Within ML-r2SCAN with HSE06 band edges, the point defect H$_\text{i}$ in GaSiP$_{3}$ (Pnma, no. 62) (growth conditions giving the lowest defect formation energy) (remark: further charges may be stable) is found to have a formation energy with Fermi level at valence band top (charge -1) of 2.35 eV.

The point defect H$_\text{i}$ in Bi$_{4}$Ta$_{2}$O$_{11}$ (P-1, no. 2) (growth conditions giving the lowest defect formation energy) was studied in ML-r2SCAN with HSE06 band edges (remark: further charges may be stable), where its formation energy with Fermi level at valence band top (charge -1) equals 4.47 eV.

Li on Cd's site in Mg2Cd3TeS4 (I-4m2) (in the growth that favours it most) was studied in ML-r2SCAN+rVV10 with HSE06 band edges (remark: further charges may be stable), where its formation energy with Fermi level at valence band top (charge -1) equals 1.01 eV.

Within ML-r2SCAN+rVV10 with HSE06 band edges, the point defect N$_\text{S}$ in Cd$_{8}$Te$_{3}$Se$_{3}$S$_{2}$ (C2/m, no. 12) (growth conditions giving the lowest defect formation energy) (remark: further charges may be stable) is found to have a formation energy with Fermi level at valence band top (charge -1) of 3.45 eV.

Al on Ge's site in Cu2CdGeTe2Se2 (Fmm2) (in the growth that favours it most) was studied in ML-r2SCAN+rVV10 with HSE06 band edges (remark: further charges may be stable), where its formation energy with Fermi level at valence band top (charge -1) equals 0.82 eV.

Interstitial As in InAl7As8 (F-43m) (in the growth that favours it most) was studied in ML-r2SCAN with HSE06 band edges (remark: further charges may be stable), where its formation energy with Fermi level at valence band top (charge -1) equals 4.53 eV.

Li on Zn's site in ZnV2O6 (C2/m) (in the growth that favours it most) was studied in ML-r2SCAN with HSE06 band edges (remark: further charges may be stable), where its formation energy with Fermi level at valence band top (charge -1) equals 2.62 eV.

Within ML-r2SCAN+rVV10 with HSE06 band edges, Al on Ge's site in GeSe (Pnma) (in the growth that favours it most) (remark: further charges may be stable) is found to have a formation energy with Fermi level at valence band top (charge -1) of 2.36 eV.

The point defect N$_\text{Se}$ in Ba$_{2}$B$_{4}$Se$_{13}$ (P2$_{1}$/c, no. 14) (growth conditions giving the lowest defect formation energy) was studied in ML-r2SCAN with HSE06 band edges (remark: further charges may be stable), where its formation energy with Fermi level at valence band top (charge -1) equals 3.94 eV.

Cl on O's site in Cd2(SO4)(OH)2 (C2/c) (in the growth that favours it most) was studied in ML-r2SCAN with HSE06 band edges (remark: further charges may be stable), where its formation energy with Fermi level at valence band top (charge -1) equals 6.39 eV.

The point defect Mg$_\text{Cu}$ in sulvanite-type Cu$_{3}$TaTe$_{4}$ (growth conditions giving the lowest defect formation energy) was studied in ML-r2SCAN+rVV10 with HSE06 band edges (remark: further charges may be stable), where its formation energy with Fermi level at valence band top (charge -1) equals 3.43 eV.

Cl on S's site in CdS (F-43m) (in the growth that favours it most) was studied in ML-r2SCAN+rVV10 with HSE06 band edges (remark: further charges may be stable), where its formation energy with Fermi level at valence band top (charge -1) equals 3.77 eV.

Within ML-r2SCAN+rVV10 with HSE06 band edges, the point defect F$_\text{Te}$ in AgInTeS (Cc, no. 9) (growth conditions giving the lowest defect formation energy) (remark: further charges may be stable) is found to have a formation energy with Fermi level at valence band top (charge -1) of 2.55 eV.

The point defect P$_\text{Si}$ in ZnSiAs$_{2}$ (I-42d, no. 122) (growth conditions giving the lowest defect formation energy) was studied in ML-r2SCAN with HSE06 band edges (remark: further charges may be stable), where its formation energy with Fermi level at valence band top (charge -1) equals 2.95 eV.

Within ML-r2SCAN with HSE06 band edges, an erbium atom occupying a copper lattice site in Cu$_3$VSe$_4$ (copper vanadium selenide) (P-43m) (Δμ at the growth limit of lowest defect ΔH$_f$) (remark: further charges may be stable) is found to have a formation energy with Fermi level at valence band top (charge -1) of 4.01 eV.

Within ML-r2SCAN with HSE06 band edges, the point defect V$_\text{Na}$ in NaSrP (P4/nmm, no. 129) (growth conditions giving the lowest defect formation energy) (remark: further charges may be stable) is found to have a formation energy with Fermi level at valence band top (charge -1) of 1.48 eV.

Zn vacancy in Ca2Be3Zn4SiTe7S3 (P-1) (in the growth that favours it most) was studied in ML-r2SCAN with HSE06 band edges (remark: further charges may be stable), where its formation energy with Fermi level at valence band top (charge -1) equals 1.40 eV.

Within ML-r2SCAN+rVV10 with HSE06 band edges, the point defect As$_\text{Se}$ in CdZnSe$_{2}$ (P-4m2, no. 115) (growth conditions giving the lowest defect formation energy) (remark: further charges may be stable) is found to have a formation energy with Fermi level at valence band top (charge -1) of 1.74 eV.

Al on Sn's site in Cu6SnWO8 (F-43m) (in the growth that favours it most) was studied in ML-r2SCAN with HSE06 band edges (remark: further charges may be stable), where its formation energy with Fermi level at valence band top (charge -1) equals 1.07 eV.

Within ML-r2SCAN with HSE06 band edges, C vacancy in C14H11KO4 (C2/c) (in the growth that favours it most) (remark: further charges may be stable) is found to have a formation energy with Fermi level at valence band top (charge -1) of 5.34 eV.

Within ML-r2SCAN+rVV10 with HSE06 band edges, the point defect F$_\text{Te}$ in In$_{2}$Te$_{3}$ (I4$_{1}$md, no. 109) (growth conditions giving the lowest defect formation energy) (remark: further charges may be stable) is found to have a formation energy with Fermi level at valence band top (charge -1) of 2.37 eV.

Within ML-r2SCAN with HSE06 band edges, the point defect Cd$_\text{O}$ in CdZnO$_{2}$ (Pna2$_{1}$, no. 33) (growth conditions giving the lowest defect formation energy) (remark: further charges may be stable) is found to have a formation energy with Fermi level at valence band top (charge -1) of 4.90 eV.

Interstitial B in BaB2S4 (P21/c) (in the growth that favours it most) was studied in ML-r2SCAN with HSE06 band edges (remark: further charges may be stable), where its formation energy with Fermi level at valence band top (charge -1) equals 5.29 eV.

Within ML-r2SCAN with HSE06 band edges, the point defect N$_\text{S}$ in Tm$_{2}$S$_{3}$ (P2$_{1}$/m, no. 11) (growth conditions giving the lowest defect formation energy) (remark: further charges may be stable) is found to have a formation energy with Fermi level at valence band top (charge -1) of 2.74 eV.

Within ML-r2SCAN+rVV10 with HSE06 band edges, Mg on As's site in Ba2SrAs4 (Fdd2) (in the growth that favours it most) (remark: further charges may be stable) is found to have a formation energy with Fermi level at valence band top (charge -1) of 2.68 eV.

The point defect N$_\text{O}$ in AlTaO$_{4}$ (C2/m, no. 12) (growth conditions giving the lowest defect formation energy) was studied in ML-r2SCAN with HSE06 band edges (remark: further charges may be stable), where its formation energy with Fermi level at valence band top (charge -1) equals 4.88 eV.

The point defect Br$_\text{Se}$ in enargite-type Cu$_{3}$PSe$_{4}$ (growth conditions giving the lowest defect formation energy) was studied in ML-r2SCAN with HSE06 band edges (remark: further charges may be stable), where its formation energy with Fermi level at valence band top (charge -1) equals 1.86 eV.

Within ML-r2SCAN+rVV10 with HSE06 band edges, the point defect S$_\text{Te}$ in BaCaTe$_{4}$ (P4/nbm, no. 125) (growth conditions giving the lowest defect formation energy) (remark: further charges may be stable) is found to have a formation energy with Fermi level at valence band top (charge -1) of 1.49 eV.

The point defect V$_\text{Cu}$ in CuMg$_{2}$AlS$_{4}$ (I-42m, no. 121) (growth conditions giving the lowest defect formation energy) was studied in ML-r2SCAN with HSE06 band edges (remark: further charges may be stable), where its formation energy with Fermi level at valence band top (charge -1) equals 1.61 eV.

Li on P's site in Li2AsP (P21/c) (in the growth that favours it most) was studied in ML-r2SCAN+rVV10 with HSE06 band edges (remark: further charges may be stable), where its formation energy with Fermi level at valence band top (charge -1) equals 2.24 eV.

Within ML-r2SCAN+rVV10 with HSE06 band edges, the point defect Si$_\text{Ca}$ in CaSn$_{2}$F$_{6}$ (P-1, no. 2) (growth conditions giving the lowest defect formation energy) (remark: further charges may be stable) is found to have a formation energy with Fermi level at valence band top (charge -1) of 6.48 eV.